Estimated by a model fitted to DFT

Formula & Space group & Case & Functional & Result \\
\hline
4H-carborundum & P6$_{3}$mc & chlorine–copper complex (Cl$_{C}$–Cu$_{i}$) & ML-estimated HSE06 & E$_{bind}$ (energy cost of separating the pair) for neutral pair from neutral constituents 1.69 eV \\
α-quartz silicon(IV) oxide & - & carbon–nitrogen complex (C$_{O}$–N$_{i}$) & ML-HSE06 & E$_{bind}$ (energy cost of separating the pair) for C$_{O}^{2+}$ + N$_{i}^{+}$ -> (C$_{O}$-N$_{i}$)$^{3+}$ 2.01 eV \\
2H-aluminium nitride & - & lanthanum–oxygen complex (La$_{Al}$–O$_{i}$) & ML-HSE06 & E$_{bind}$ (energy cost of separating the pair) for neutral pair from neutral constituents 0.65 eV \\
bixbyite indium sesquioxide & Ia$\bar{3}$ & iron–potassium complex (Fe$_{In}$–K$_{i}$) & ML-predicted HSE06 & E$_{bind}$ (energy cost of separating the pair) for Fe$_{In}^{0}$ + K$_{i}^{+}$ -> (Fe$_{In}$-K$_{i}$)$^{+}$ 0.19 eV \\